{"compound": "β-Ga1.25Al0.75O3/β-In0.5Al0.5GaO3 heterojunction (substrate: β-Al1.25Ga0.75O3(010))", "method": "an ML model of a dielectric-dependent hybrid+SOC", "remark": "this method failed a lab check", "conduction-band offset (β-Al0.5In0.5GaO3 minus β-Al0.75Ga1.25O3) [eV]": -1.05}
{"compound": "β-AlGaO3/β-Al0.75Ga1.25O3 on β-Al1.5Ga0.5O3(−201)", "method": "an ML model of a dielectric-dependent hybrid+SOC", "remark": "this method failed a lab check", "conduction-band offset (β-Al0.75Ga1.25O3 minus β-AlGaO3) [eV]": -0.28}
{"compound": "BaTiO3/PbGe0.5Ti0.5O3 heterojunction (substrate: KTaO3(001))", "method": "an ML model of a dielectric-dependent hybrid+SOC", "remark": "this method failed a lab check", "conduction-band offset (PbTi0.5Ge0.5O3 minus BaTiO3) [eV]": 0.74}
{"compound": "β-AlGaO3/β-Ga2O3 on β-AlIn0.5Ga0.5O3(−201)", "method": "an ML model of a dielectric-dependent hybrid+SOC", "remark": "this method failed a lab check", "conduction-band offset (β-Ga2O3 minus β-AlGaO3) [eV]": -0.81}
{"compound": "SrSnO3/LaScO3 heterojunction (substrate: KTaO3(001))", "method": "an ML model of a dielectric-dependent hybrid+SOC", "remark": "this method failed a lab check", "conduction-band offset (LaScO3 minus SrSnO3) [eV]": 2.46}
{"compound": "Sr0.5Ba0.5TiO3/Sr0.5Ba0.5HfO3 heterojunction (substrate: KTaO3(001))", "method": "an ML model of a dielectric-dependent hybrid+SOC", "remark": "this method failed a lab check", "conduction-band offset (Ba0.5Sr0.5HfO3 minus Ba0.5Sr0.5TiO3) [eV]": 2.00}
{"compound": "PbSnO3/SrZrO3 heterojunction (substrate: NaTa0.75Nb0.25O3(001))", "method": "an ML model of a dielectric-dependent hybrid+SOC", "remark": "this method failed a lab check", "conduction-band offset (SrZrO3 minus PbSnO3) [eV]": 1.74}
{"compound": "SrTiO3/Ca0.5Sr0.5SnO3 heterojunction (substrate: BaSn0.25Ti0.75O3(001))", "method": "an ML model of a dielectric-dependent hybrid+SOC", "remark": "this method failed a lab check", "conduction-band offset (Sr0.5Ca0.5SnO3 minus SrTiO3) [eV]": 0.17}
{"compound": "LaScO3/La0.5Bi0.5In0.5Y0.5O3 heterojunction (substrate: PrScO3(001))", "method": "an ML model of a dielectric-dependent hybrid+SOC", "remark": "this method failed a lab check", "conduction-band offset (La0.5Bi0.5In0.5Y0.5O3 minus LaScO3) [eV]": -1.32}
{"compound": "β-Ga1.5In0.5O3/β-In0.25Al0.75GaO3 heterojunction (substrate: β-Ga2O3(−201))", "method": "an ML model of a dielectric-dependent hybrid+SOC", "remark": "this method failed a lab check", "conduction-band offset (β-Al0.75In0.25GaO3 minus β-In0.5Ga1.5O3) [eV]": 0.69}
{"compound": "KTaO3/AgNbO3 heterojunction (substrate: LaAl0.5Sc0.5O3(001))", "method": "an ML model of a dielectric-dependent hybrid+SOC", "remark": "this method failed a lab check", "conduction-band offset (AgNbO3 minus KTaO3) [eV]": -0.61}
{"compound": "β-Al0.25In0.5Ga1.25O3/β-Ga2O3 heterojunction (substrate: β-Al1.5Ga0.5O3(010))", "method": "an ML model of a dielectric-dependent hybrid+SOC", "remark": "this method failed a lab check", "conduction-band offset (β-Ga2O3 minus β-Al0.25In0.5Ga1.25O3) [eV]": 0.42}